the LaScO3/LaIn0.25Y0.75O3 interface, coherently strained to (001)-oriented Ba0.5Sr0.5TiO3 was studied in an ML model of a dielectric-dependent hybrid + SOC (remark: this method failed a lab check), where its hole barrier from the first layer into the second equals 0.0 eV.
β-Al1.5In0.25Ga0.25O3/β-Al1.25Ga0.75O3 on β-Ga2O3(−201) was studied in an ML model of a dielectric-dependent hybrid + SOC (remark: this method failed a lab check), where its hole barrier from the first layer into the second equals 0.1 eV.
the β-Ga2O3/β-(Al0.125Ga0.875)2O3 interface, coherently strained to (−201)-oriented β-In0.5Ga1.5O3 was studied in an ML model of a dielectric-dependent hybrid + SOC (remark: this method failed a lab check), where its hole barrier from the first layer into the second equals 0.0 eV.
the KNbO3/PbZrO3 interface, coherently strained to (001)-oriented KNbO3 was studied in an ML model of a dielectric-dependent hybrid + SOC (remark: this method failed a lab check), where its hole barrier from the first layer into the second equals -0.7 eV.
the LaScO3/PbTiO3 interface, coherently strained to (001)-oriented KTaO3 was studied in an ML model of a dielectric-dependent hybrid + SOC (remark: this method failed a lab check), where its hole barrier from the first layer into the second equals -1.1 eV.
the SrZr0.25Ti0.75O3/LaLuO3 interface, coherently strained to (001)-oriented NdGaO3 was studied in an ML model of a dielectric-dependent hybrid + SOC (remark: this method failed a lab check), where its hole barrier from the first layer into the second equals -0.6 eV.
Within an ML model of a dielectric-dependent hybrid + SOC, the β-AlScO3/β-Al0.25In0.25Ga1.5O3 interface, coherently strained to (−201)-oriented β-Al0.5In0.25Ga1.25O3 (remark: this method failed a lab check) is found to have a hole barrier from the first layer into the second of -0.3 eV.
the β-(Al0.25Ga0.75)2O3/β-Al0.25In0.25Ga1.5O3 interface, coherently strained to (−201)-oriented β-Al0.5In0.5GaO3 was studied in an ML model of a dielectric-dependent hybrid + SOC (remark: this method failed a lab check), where its hole barrier from the first layer into the second equals 0.0 eV.
Within an ML model of a dielectric-dependent hybrid + SOC, the Ba0.5Pb0.5SnO3/SrTiO3 interface, coherently strained to (001)-oriented SrTiO3 (remark: this method failed a lab check) is found to have a hole barrier from the first layer into the second of 0.0 eV.
Within an ML model of a dielectric-dependent hybrid + SOC, the LaAlO3/NaSbO3 interface, coherently strained to (001)-oriented La0.5Bi0.5AlO3 (remark: this method failed a lab check) is found to have a hole barrier from the first layer into the second of 0.9 eV.
β-Al0.25In0.25Ga1.5O3/β-Al0.5Ga1.5O3 on β-AlGaO3(001) was studied in an ML model of a dielectric-dependent hybrid + SOC (remark: this method failed a lab check), where its hole barrier from the first layer into the second equals 0.1 eV.
the LaAl0.5Y0.5O3/KNbO3 interface, coherently strained to (001)-oriented SrZr0.75Sn0.25O3 was studied in an ML model of a dielectric-dependent hybrid + SOC (remark: this method failed a lab check), where its hole barrier from the first layer into the second equals -0.3 eV.
Within an ML model of a dielectric-dependent hybrid + SOC, the La0.5Y0.5Ga0.25Sc0.75O3/LaInO3 interface, coherently strained to (001)-oriented Sr0.5Pb0.5HfO3 (remark: this method failed a lab check) is found to have a hole barrier from the first layer into the second of -0.2 eV.
the LaYO3/LaSc0.5In0.5O3 interface, coherently strained to (001)-oriented LaAlO3 was studied in an ML model of a dielectric-dependent hybrid + SOC (remark: this method failed a lab check), where its hole barrier from the first layer into the second equals 0.0 eV.
the β-AlGaO3/β-(Al0.75In0.25)2O3 interface, coherently strained to (−201)-oriented β-AlGaO3 was studied in an ML model of a dielectric-dependent hybrid + SOC (remark: this method failed a lab check), where its hole barrier from the first layer into the second equals -0.2 eV.
the LaGa0.75Sc0.25O3/Sr0.5Pb0.5HfO3 interface, coherently strained to (001)-oriented SrTiO3 was studied in an ML model of a dielectric-dependent hybrid + SOC (remark: this method failed a lab check), where its hole barrier from the first layer into the second equals -0.9 eV.
Within an ML model of a dielectric-dependent hybrid + SOC, Ba0.5Sr0.5ZrO3/PbZr0.5Sn0.5O3 on Ba0.5Sr0.5Zr0.75Ti0.25O3(001) (remark: this method failed a lab check) is found to have a hole barrier from the first layer into the second of -1.0 eV.
Within an ML model of a dielectric-dependent hybrid + SOC, the CaZrO3/KTaO3 interface, coherently strained to (001)-oriented GdScO3 (remark: this method failed a lab check) is found to have a hole barrier from the first layer into the second of -0.2 eV.
Within an ML model of a dielectric-dependent hybrid + SOC, the β-(In0.125Ga0.875)2O3/β-Al0.5In0.5GaO3 interface, coherently strained to (−201)-oriented β-AlIn0.5Ga0.5O3 (remark: this method failed a lab check) is found to have a hole barrier from the first layer into the second of -0.3 eV.
Within an ML model of a dielectric-dependent hybrid + SOC, the β-Al0.75In0.25GaO3/β-Al0.5In0.5GaO3 interface, coherently strained to (−201)-oriented β-Al0.5Ga1.5O3 (remark: this method failed a lab check) is found to have a hole barrier from the first layer into the second of -0.4 eV.
Within an ML model of a dielectric-dependent hybrid + SOC, KTa0.75Nb0.25O3/Ba0.5Ca0.5SnO3 on KTa0.75Nb0.25O3(001) (remark: this method failed a lab check) is found to have a hole barrier from the first layer into the second of 0.5 eV.
the CaHfO3/YScO3 interface, coherently strained to (001)-oriented SrHf0.75Ti0.25O3 was studied in an ML model of a dielectric-dependent hybrid + SOC (remark: this method failed a lab check), where its hole barrier from the first layer into the second equals -0.6 eV.
the SrHfO3/KTa0.5Sb0.5O3 interface, coherently strained to (001)-oriented SrTiO3 was studied in an ML model of a dielectric-dependent hybrid + SOC (remark: this method failed a lab check), where its hole barrier from the first layer into the second equals 0.3 eV.
Within an ML model of a dielectric-dependent hybrid + SOC, β-Al0.25In0.25Ga1.5O3/β-Al1.5In0.5O3 on β-Ga2O3(010) (remark: this method failed a lab check) is found to have a hole barrier from the first layer into the second of 0.2 eV.